Neural-network predictions for real and hypothetical materials:

C2/m TaAs2(100) on Pnma Nb2C(011); ML-r2SCAN+rVV10 (remark: this method failed a lab check); work of separation (WoS) 3.21 J m-2
Sb2Te(0001)/MgSb2O6(100); ML-r2SCAN+rVV10 (remark: this method failed a lab check); work of separation (WoS) 0.52 J m-2
F-43m GaN(100) on F-43m BN(110); ML-r2SCAN+rVV10 (remark: this method failed a lab check); work of separation (WoS) 2.25 J m-2
ScSe(100)/Ba2OTe(001); ML-r2SCAN+rVV10 (remark: this method failed a lab check); work of separation (WoS) 0.42 J m-2